README: all listed values are machine-learned estimates of what the stated method would give and should not be cited as calculations or measurements. Some random noise has been added.

Using ML-DFT-r2SCAN, we find that the interfacial segregation energy for the a-Al₂O₃/Si₃Ge(001) heterointerface hosting Ga on the Si sublattice (remark: an idealized interface; a learned potential made the glass) is 0.21 eV.
Our ML-DFT-r2SCAN estimate of the solute segregation energy (energy with the dopant at its preferred interface site less that with it in the semiconductor) for one S atom in an interstitial position sitting between the GdSi film and the Ge(110) surface (remark: an idealized interface) is -2.73 eV.
Here the segregation energy (dopant energy at the best interface site minus that inside the semiconductor) for the Pt interstitial in the interfacial region of Mo/Ge(111) (remark: an idealized interface) is given by ML-DFT-r2SCAN as -2.4 eV.
This section concerns a Cl substitutional on O neighboring an Ag interstitial in beta-Ga2O3, whose association energy for neutral pair from neutral constituents (positive means attraction) in ML-DFT-HSE06 is -0.5 eV.
Result for the TiN(001)/Ti-terminated Ti₃SiC₂(0001) (312 MAX structure) junction incorporating C at a dose of 6.2e14 cm^-2 (remark: this method has passed no lab check, and failed one on pairs that react), ML-r2SCAN+rVV10 level, impurity-modified work of separation: 2.0 J/m².
Entry for the In$_\text{Si}$–Y$_\text{Ge}$ complex in zinc blende Si$_{0.5}$Ge$_{0.5}$ (F$\bar{4}$3m, no. 216, alloy in an ordered configuration): ML-DFT-HSE06 binding energy (positive if they attract) (between neutral defects) = about 0.3 eV.
The ML-DFT-r2SCAN number for the segregation energy (dopant energy at the best interface site minus that inside the semiconductor) of an interface between a-Al₀.₇Ca₀.₃O₁.₃₅ and SiGe₃(001) containing interstitial F (remark: an idealized interface; a learned potential made the glass) is -2.3 eV.
For a system consisting of a Nb–Na defect pair (Nb_{Ge}–Na_{i}) in zinc-blende SiGe (modeled as an ordered alloy), the ML-DFT-HSE06 pairing energy (neutral pair from neutral constituents, positive = bound) is 0.5 eV.
Turning to Cl on O's site next to interstitial Pt in wurtzite BeO (P63mc), the ML-DFT-HSE06 binding energy (positive if they attract) (between neutral defects) amounts to about 0.6 eV.
ML-DFT-r2SCAN minimum segregation energy (interface minus semiconductor interior, at the most favourable site) for an interstitial Cr atom at the buried interface of a-HfSiO₄-covered Si(001) (remark: an idealized interface; a learned potential made the glass): about 0.0 eV.
This section concerns C substituting for Mo with an added Ag atom on top of the layer as its nearest neighbour in single-layer MoTe₂, whose pairing energy (isolated neutral defects minus neutral pair, positive if bound) in ML-DFT-HSE06 is about 2.0 eV.
In this work, the binding energy (positive if they attract) (between neutral defects) for S on C's site next to Sn on C's site in C (Fd-3m) at the ML-DFT-HSE06 level is -0.55 eV.
